Approximate values from a learned model for real and hypothetical materials.

compound, functional, remark, formation energy relative to the pure elements [eV/atom]
amorphous In46Ga46Zr8 oxide, ML-r2SCAN+rVV10, a learned potential made the glass, -2.04
"amorphous Zr–Co–B (73 at.% Zr, 3 at.% Co and 24 at.% B)", ML-r²SCAN, a learned potential made the glass, -0.15
amorphous In0.47Zn0.26Ga0.2Zr0.07Ox, ML-r2SCAN+rVV10, a learned potential made the glass, -1.93
amorphous Hf0.58Al0.37Y0.05Ox, ML-r2SCAN+rVV10, a learned potential made the glass, -3.57
amorphous Al78Ti13La9 oxide, ML-r2SCAN+rVV10, a learned potential made the glass, -3.31
"amorphous Zr–Ti–Al (73 at.% Zr, 15 at.% Ti and 12 at.% Al)", ML-r²SCAN, a learned potential made the glass, 0.01
amorphous Te86W14 oxide, ML-r2SCAN+rVV10, a learned potential made the glass, -1.28
"amorphous Ge–Si–Te (20 at.% Ge, 41 at.% Si and 39 at.% Te)", ML-r2SCAN+rVV10, a learned potential made the glass, 0.11
amorphous Si0.46Hf0.26Ta0.21B0.07Ox, ML-r2SCAN+rVV10, a learned potential made the glass, -3.11
amorphous Si39Ca38Pb23 oxide, ML-r2SCAN+rVV10, a learned potential made the glass, -2.85
"amorphous As–Se–S (12 at.% As, 70 at.% Se and 18 at.% S)", ML-r2SCAN+rVV10, a learned potential made the glass, 0.07
amorphous Ir57B41Ti2 oxide, ML-r2SCAN+rVV10, a learned potential made the glass, -1.75
amorphous Hf0.43Sc0.29Si0.28Ox, ML-r2SCAN+rVV10, a learned potential made the glass, -3.52
"amorphous Si0.895C0.105:H (5 at.% H, 2.114 g/cm3)", ML-r2SCAN+rVV10, a learned potential made the glass, 0.31
amorphous germanium-sulfur (30 at.% Ge and 70 at.% S), ML-r2SCAN+rVV10, a learned potential made the glass, -0.25
amorphous Ni81Ti13Nb6 oxide, ML-r2SCAN+rVV10, a learned potential made the glass, -1.93